Approximate values from a learned model:

With ML-DFT-r2SCAN, we obtain for rhombohedral CdTi4(PO4)6 (space group No. 148) a r²SCAN bandgap excluding SOC of 3.24 eV.
Calculations on monoclinic NaRbAg2HfS4 (space group No. 3) with ML-DFT-r2SCAN yield a r²SCAN bandgap excluding SOC of 2.25 eV.
Calculations on ScI3 (space group P63/mmc) with ML-DFT-r2SCAN yield a r²SCAN bandgap excluding SOC of 1.81 eV.
Calculations on rhombohedral Cs4NaAlH12 (space group No. 166) with ML-DFT-r2SCAN yield a r²SCAN bandgap excluding SOC of 3.38 eV.
With ML-DFT-r2SCAN, we obtain for monoclinic Y2Se2Te (space group No. 12) a r²SCAN bandgap excluding SOC of 1.42 eV.
With ML-DFT-r2SCAN, we obtain for orthorhombic beryllium diphosphide (space group No. 33) a r²SCAN bandgap excluding SOC of 1.48 eV.
Calculations on triclinic C20O26N4 (space group No. 2) with ML-DFT-r2SCAN yield a r²SCAN bandgap excluding SOC of 2.06 eV.
Calculations on SiH4N5Cl (space group Cc) with ML-DFT-r2SCAN yield a r²SCAN bandgap excluding SOC of 5.21 eV.